Machine-learning estimates, not calculations

compound  symmetry  system  theory  remark  result
SiGe, ordered as zinc blende (the real alloy is random)  -  substitutional Sn on the Si site immediately neighbouring a vacant Ge site  surrogate HSE06  -  binding energy (positive if they attract) (Sn_Si(0) + v_Ge(-2) → Sn_Si–v_Ge(-2)) 1.3 eV
3C-SiC  F-43m  nearest-neighbor pair of K in place of one C atom and a B_C substitution  surrogate HSE06  -  binding energy (positive if they attract) (between neutral defects) 1.75 eV
Sc2O3  Ia-3  vacancy-mediated manganese diffusion, bixbyite, on Sc's site, paired with a vacancy of Sc, charge -1  ML-predicted r2SCAN  -  migration barrier 2.81 eV
silicon  -  nearest-neighbour pair of one Cl atom in an interstitial position and substitutional Pd on the Si site  ML-predicted HSE06  -  binding energy (positive if they attract) (Pd_Si(0) + Cl_i(+1) → Pd_Si–Cl_i(+1)) 0.98 eV
C  Fd-3m  vanadium (V, which isn't a vacancy) on C's site next to interstitial Ni  estimated HSE  -  binding energy of the complex (p-type limit, EF = Ev, isolated defects minus complex) -0.15 eV
polar orthorhombic HfO2  -  Nb on Hf's site next to a vacancy of O  ML-estimated HSE06  shallow levels aren't counted  0/-1 charge-state transition energy above the VBM 4.56 eV
rutile SnO2  -  Si on O's site next to a vacancy of O  estimated HSE06  -  E_B (neutral) 1.82 eV
germanium  -  Ga-on-Ge substitution with Cl substituting for Ge as its nearest neighbour  surrogate HSE06  -  Fermi-level-dependent binding energy at the valence band's top 1.39 eV
beta-Ga2O3  C2/m  C at an O site paired with Lu replacing a Ga atom  ML-predicted HSE06  shallow levels aren't counted  +2/+1 level relative to the VBM 2.43 eV
zinc-blende ZnSe  -  complex of a missing Zn atom and a Na_i interstitial  ML-estimated HSE06  -  binding energy (Fermi level at the valence band's top) 0.42 eV
baddeleyite (ZrO2)  -  first-neighbour pair formed by interstitial Mn and one F atom in an interstitial position  surrogate HSE06  shallow levels aren't counted  (-1/-2) level measured from the valence band maximum 4.73 eV
GeO2  P3121  interstitial H atoms in the -1 charge state, α-quartz  ML-predicted r2SCAN  -  migration barrier 0.65 eV